Neural-network predictions for materials that may not exist (not simulated directly)

Q: What does ML-r2SCAN+rVV10 give for corundum-structured Ga<sub>2</sub>O<sub>3</sub>(01−12) with an Os(0001) overlayer (remark: this method failed a lab check)?
A: The work of separation (WoS) is 1.99 J/m2.

Task: estimate the ML-r2SCAN+rVV10 result for Ti-terminated Ti<sub>5</sub>Si<sub>3</sub>(0001) with a Ba(110) overlayer (remark: this method failed a lab check).
Answer: work of separation (WoS) 1.60 J/m2

Q: What does ML-r2SCAN+rVV10 give for Al-terminated V<sub>2</sub>AlC(0001) with a Mo(110) overlayer (remark: this method failed a lab check)?
A: The work of separation (WoS) is 4.54 J/m2.

Task: estimate the ML-r2SCAN+rVV10 result for NiAl(110) on Ta2Si(112) (CuAl2 structure) (remark: this method failed a lab check).
Answer: work of separation (WoS) 3.49 J/m2

Task: estimate the ML-r2SCAN+rVV10 result for Ta-terminated Ta<sub>2</sub>N(0001) with a Pt(111) overlayer (remark: this method failed a lab check).
Answer: work of separation (WoS) 6.21 J/m2

Q: What does ML-r2SCAN+rVV10 give for Bi(0001) on NaTaO3(120) (orthorhombic perovskite structure) (remark: this method failed a lab check)?
A: The work of separation (WoS) is 0.23 J/m2.

Task: estimate the ML-r2SCAN+rVV10 result for K(110) on YF3(010) (β-YF3 structure) (remark: this method failed a lab check).
Answer: work of separation (WoS) 0.24 J/m2

Q: What does ML-r2SCAN+rVV10 give for VSi-terminated V<sub>3</sub>Si(001) with a Re(0001) overlayer (remark: this method failed a lab check)?
A: The work of separation (WoS) is 4.98 J/m2.

Q: What does ML-r2SCAN+rVV10 give for CaCO<sub>3</sub>(10−14) with an Os(0001) overlayer (remark: this method failed a lab check)?
A: The work of separation (WoS) is 0.81 J/m2.

Q: What does ML-r2SCAN+rVV10 give for CoSi<sub>2</sub>(111) with an Ag(111) overlayer (remark: this method failed a lab check)?
A: The work of separation (WoS) is 2.40 J/m2.

Task: estimate the ML-r2SCAN+rVV10 result for CoAl(110) on B-ended TiB2(0001) (aluminium diboride structure) (remark: this method failed a lab check).
Answer: work of separation (WoS) 4.61 J/m2

Task: estimate the ML-r2SCAN+rVV10 result for Y-terminated YB<sub>2</sub>(0001) with a Co(0001) overlayer (remark: this method failed a lab check).
Answer: work of separation (WoS) 3.56 J/m2

Q: What does ML-r2SCAN+rVV10 give for MgO(110) with a Rh(111) overlayer (remark: this method failed a lab check)?
A: The work of separation (WoS) is 2.13 J/m2.

Q: What does ML-r2SCAN+rVV10 give for B-terminated NbB<sub>2</sub>(0001) with a Pd(001) overlayer (remark: this method failed a lab check)?
A: The work of separation (WoS) is 4.29 J/m2.

Q: What does ML-r2SCAN+rVV10 give for Ru(0001) on Mo-ended MoC(0001) (tungsten carbide structure) (remark: this method failed a lab check)?
A: The work of separation (WoS) is 5.63 J/m2.

Task: estimate the ML-r2SCAN+rVV10 result for AlF<sub>3</sub>(10−10) with a Ni(111) overlayer (remark: this method failed a lab check).
Answer: work of separation (WoS) 0.26 J/m2

Task: estimate the ML-r2SCAN+rVV10 result for CuZn(110) on W-ended W2B(001) (CuAl2 structure) (remark: this method failed a lab check).
Answer: work of separation (WoS) 4.10 J/m2

Task: estimate the ML-r2SCAN+rVV10 result for Ni(111) on NiSi2(111) (fluorite structure) (remark: this method failed a lab check).
Answer: work of separation (WoS) 3.68 J/m2

Task: estimate the ML-r2SCAN+rVV10 result for TiN(001) on HfSi2(111) (C49 structure) (remark: this method failed a lab check).
Answer: work of separation (WoS) 1.44 J/m2

Task: estimate the ML-r2SCAN+rVV10 result for HfN(110) with a Pd(111) overlayer (remark: this method failed a lab check).
Answer: work of separation (WoS) 4.25 J/m2

Q: What does ML-r2SCAN+rVV10 give for Ta<sub>2</sub>C(01−11) with an Ir(001) overlayer (remark: this method failed a lab check)?
A: The work of separation (WoS) is 5.43 J/m2.

Q: What does ML-r2SCAN+rVV10 give for AlN(10−10) with a Mg(0001) overlayer (remark: this method failed a lab check)?
A: The work of separation (WoS) is 1.52 J/m2.

Task: estimate the ML-r2SCAN+rVV10 result for 4H-structured SiC(11−20) with a Tl(0001) overlayer (remark: this method failed a lab check).
Answer: work of separation (WoS) 1.23 J/m2

Task: estimate the ML-r2SCAN+rVV10 result for NiSi(111) with an Al<sub>3</sub>Sc(111) overlayer (remark: this method failed a lab check).
Answer: work of separation (WoS) 2.74 J/m2